Ca8As2O5 (P21/c), neutral O vacancy, O-rich by ML-r2SCAN -> formation energy E_f 6.96 eV
K (110) deposited on NaF (001) by ML-r²SCAN+rVV10 (remark: this method failed a lab check) -> separation work 0.19 J/m2
amorphous Mn91H9 at 2.555 g/cm³ by ML-r²SCAN+rVV10 (remark: a learned potential made the glass) -> formation energy relative to the pure elements 0.28 eV per atom
hexagonal Ti2AlC (0001) covered by monoclinic HfTe3 (001) by ML-r²SCAN+rVV10 (remark: this method failed a lab check) -> ideal work of separation (W_sep) 2.59 J/m2